Machine-learning estimates (not simulated directly):

formula & method & remark & effective work function [eV] \\
\hline
NbZr on ZrO2 & ML-DFT-r2SCAN & a learned potential made the glass; this method failed a lab check & 3.8 \\